# Approximate values from a learned model for real and hypothetical materials (not simulated directly)

formula & space group & theory & result \\
\hline
CdCl₂·H₂O & C2/m, #12 & ML-r²SCAN & clamped-ion dielectric permittivity ε(∞) 2.95 \\
C₈H₄F₄N₂O & P1̄, #2 & ML-HSE & clamped-ion dielectric permittivity ε(∞) 2.65 \\
Bi₂Ge₃O₉ & P6₃/m, #176 & ML-r²SCAN & clamped-ion dielectric permittivity ε(∞) 3.73 \\
CsBiW2O8 & C2/c & ML-r²SCAN & high-frequency dielectric constant ε_∞ (r2SCAN) 4.71 \\
barium calcium telluride (Ba₃CaTe₄) & P2/c, #13 & ML-r2SCAN and r2SCAN+rVV10 & clamped-ion dielectric permittivity ε(∞) 5.51 \\
scandium titanium tin oxide (Sc₂TiSnO₆) & P6₃/mcm, #193 & ML-HSE & clamped-ion dielectric permittivity ε(∞) 4.66 \\
LiBTeO₅ & P1̄, #2 & ML-r²SCAN & high-frequency dielectric constant ε_∞ (r2SCAN) 3.53 \\
Ba₄GaSbO₈ & Cmmm, #65 & ML-HSE & clamped-ion dielectric permittivity ε(∞) 3.84 \\
Nd2O2Se & P-3m1 & ML-r²SCAN & clamped-ion dielectric permittivity ε(∞) 5.24 \\
Bi₂(HPO₃)₃ & P2₁, #4 & ML-r²SCAN & high-frequency dielectric constant ε_∞ (r2SCAN) 3.37 \\
sodium lead zirconium sulfide (Na₂PbZrS₄) & R3, #146 & ML-r2SCAN and r2SCAN+rVV10 & clamped-ion dielectric permittivity ε(∞) 7.03 \\
strontium calcium vanadium oxide (Sr₂Ca₃V₃O₁₃) & P3̄, #147 & ML-HSE & clamped-ion dielectric permittivity ε(∞) 3.30 \\
C₃H₄BrN₃O₃Pb & Pna2₁, #33 & ML-HSE & clamped-ion dielectric permittivity ε(∞) 3.15 \\
barium titanium fluoride (BaTi₂F₁₀) & C2/c, #15 & ML-HSE & clamped-ion dielectric permittivity ε(∞) 2.43 \\
BeIn₂Se₂S₂ & P1, #1 & ML-HSE & clamped-ion dielectric permittivity ε(∞) 6.01 \\
BaS₂O₇ & P1̄, #2 & ML-HSE & clamped-ion dielectric permittivity ε(∞) 2.23 \\